formula & symmetry & system & functional & remark & result \\
\hline
Al1 F4 S1 Sm1 & P-1, #2 & - & ML-r2SCAN+rVV10 & - & electron effective mass m* 1.11 m_e \\
GeCdSc2 & I4/mmm & - & ML-r2SCAN meta-GGA & - & modulus of elasticity in shear 39.4 GPa \\
Ba1 Si1 Zr1 & P-62m, #189 & - & ML-r2SCAN, quasi-harmonic to first order & - & direction-averaged linear expansion coefficient αL(300 K) computed with the r2SCAN functional 11.4 ppm/°C \\
Au1 Co1 Cu2 Ru2 Zn8 & Pm, #6 & - & ML-r2SCAN meta-GGA & - & bulk modulus K 139 GPa \\
Ca7 N6 Rh1 & Ibam, #72 & - & ML-r2SCAN meta-GGA & - & hole effective mass mp* 4.1 m_e \\
BL CrI3 & - & - & ML-r2SCAN+rVV10 & this method failed a lab check & interfacial work of separation 0.212 J/m2 \\
lanthanum & P6_3/mmc, #194 & dilute Sn dopant & ML-r2SCAN meta-GGA & - & solution energy E_sol (elemental solute reference) -1.78 eV \\
Zr5Na3Se & P63/mcm & - & ML-r2SCAN meta-GGA & - & plasma frequency 2.15 eV \\
Hf1 O8 Ti1 Zr2 & P-1, #2 & (010) surface plane & ML-r2SCAN meta-GGA & - & IP 7.64 eV \\
CdSe/In0.0625Al0.9375P on ZnTe(001) & - & - & ML-HSE06 + spin-orbit coupling & this method failed a lab check & Ev(CdSe) - Ev(In0.0625Al0.9375P) -0.41 eV \\
melt-quenched amorphous In0.29Sn0.29Si0.22Ti0.2O1.855 & - & - & ML-r2SCAN+rVV10 & a learned potential made the glass & Young's modulus E 104 GPa \\
Cu(111)/monolayer GaS junction & - & - & ML-r2SCAN+rVV10 with HSE06 band edges & this method failed a lab check & n-SBH 0.55 eV \\
ordered HgTe0.8Se0.2 & R3m, #160 & neutral missing mercury atom, Hg-rich & ML-r2SCAN+rVV10 & - & formation energy 1.08 eV \\
Mg4ZrN4 & P-1 & Co on Zr's site & ML-HSE06 hybrid DFT & further charges may be stable & (0/+) thermodynamic transition level above the valence band edge 0.67 eV \\
Pnma Ca2Si(001) on R-3 SbI3(01-12) & - & - & ML-r2SCAN+rVV10 & this method failed a lab check & separation work 1.37 J/m2 \\
Co1 La2 Y2 & Cmcm, #63 & - & ML-DFT (PBEsol) & - & formation enthalpy -0.05 eV per atom \\
NiZnAl2 & Pnma & - & ML-r2SCAN meta-GGA & - & predicted E_gap 0.00 eV \\
Re(0001)/monolayer HfS2 junction & - & - & ML-r2SCAN+rVV10 & - & unrelaxed separation energy per unit area 1.43 J/m2 \\
amorphous Sb21Ge79 & - & - & ML-r2SCAN with HSE06's shift & a learned potential made the glass; this method failed a lab check & predicted optical gap E_opt from Tauc extrapolation 0.28 eV \\
HfNb2Zn6 & R-3m & - & ML-r2SCAN meta-GGA & - & plasma frequency 2.74 eV \\
Mg1 Ni4 Rb3 S8 Sn1 & R32, #155 & - & ML-HSE06 hybrid DFT & - & clamped-ion dielectric permittivity ε(∞) 5.59 \\
Sr0.5Pb0.5Hf0.25Ge0.75O3/YAl0.75In0.25O3 on Sr0.5Pb0.5Hf0.25Ge0.75O3(001) & - & - & an ML model of a dielectric-dependent hybrid + spin-orbit coupling & this method failed a lab check & Ec(YAl0.75In0.25O3) - Ec(Sr0.5Pb0.5Hf0.25Ge0.75O3) 2.49 eV \\
Al1 Au1 Ga2 Pd2 & P-62m, #189 & - & ML-r2SCAN meta-GGA & - & bulk modulus K 136 GPa \\
Sr16Hf7GeO32 & P4/mmm & - & ML-r2SCAN meta-GGA & - & predicted E_gap 3.91 eV \\
P5 Ta4 & I4/mmm, #139 & - & ML-r2SCAN meta-GGA & - & predicted E_gap 0.00 eV \\
Ir1 Ni1 Pd12 Ti10 & P-3m1, #164 & - & ML-r2SCAN meta-GGA & - & plasma frequency 2.55 eV \\
R-3m CuRhO2(01-12)/P6_3/mmc MoSe2(0001) interface & - & - & ML-r2SCAN+rVV10 & this method failed a lab check & separation work 0.66 J/m2 \\
O4 Ra1 & C2/c, #15 & (10-1) surface plane & ML-r2SCAN+rVV10 & - & electron work function 4.67 eV \\
Ca2Ag3Ga & Cm & - & ML-r2SCAN meta-GGA & - & formation enthalpy -0.33 eV per atom \\
Ni1 O3 Pt1 & R-3, #148 & (11-20) surface plane, from the bulk band edges & ML-r2SCAN meta-GGA & - & IP 7.01 eV \\
bcc copper & - & dilute Mo dopant & ML-r2SCAN meta-GGA & - & solution energy E_sol (elemental solute reference) 2.05 eV \\
ZrO2-terminated BaZrO3(001) covered by Cd(0001) & - & - & ML-r2SCAN+rVV10 with HSE06 band edges & - & n-SBH 1.56 eV \\